Predictions of a model fitted to DFT:

| Compound | Space group | Theory | Enthalpy of formation [eV per atom] |
|---|---|---|---|
| C4H6K2WO11 | P21 | ML-r2SCAN+U+rVV10 | -1.4 |